These calculated values have been blurred a little, so none is exact

Crystal & Symmetry & Case & Functional & Remark & Result \\
\hline
polar orthorhombic hafnia & No. 29 & Ta_{Hf}–Y_{Hf} complex & approximate HSE06 & - & association energy (positive if bound) for neutral pair from neutral constituents 4.1 eV \\
HfZrO4 & Pc & Sc on Hf's site next to W on Hf's site, an ordered alloy & approximate HSE06 & - & association energy (positive if bound) for Sc_{Hf} (q = -1) + W_{Hf} (q = 0) → (Sc_{Hf}-W_{Hf}) (q = -1) -0.09 eV \\
GaN (gallium(III) nitride) & - & O_{N}–V_{Ga} complex & approximate HSE06 & - & association energy (positive if bound) for Fermi level at the valence band maximum 0.28 eV \\
Si (silicon) & - & N_{Si}–V_{Si} complex & approximate HSE06 & - & association energy (positive if bound) for neutral pair from neutral constituents 2.58 eV \\
4H-SiC & P63mc & Be on Si's site next to Ga on Si's site & approximate HSE06 & - & association energy (positive if bound) for Be_{Si} (q = -2) + Ga_{Si} (q = -1) → (Be_{Si}-Ga_{Si}) (q = -3) -1.22 eV \\
monoclinic zirconium dioxide & - & Mg_{Zr}–Fᵢ complex & approximate HSE06 & Mg_Zr–F_i(-1) can rearrange into a lower defect; Mg_Zr–F_i can rearrange into a lower defect; the host may rearrange around F_i(0); F_i can rearrange into a lower defect & association energy (positive if bound) for neutral pair from neutral constituents 0.35 eV \\